1. non-crystalline ZnO–SnO<sub>2</sub>–GeO<sub>2</sub>–In<sub>2</sub>O<sub>3</sub> (36.5 mol% ZnO, 33.5 mol% SnO<sub>2</sub>, 28.4 mol% GeO<sub>2</sub>, 1.5 mol% In<sub>2</sub>O<sub>3</sub>): ML-r²SCAN (remark: a learned potential made the glass) low-frequency dielectric constant 12.6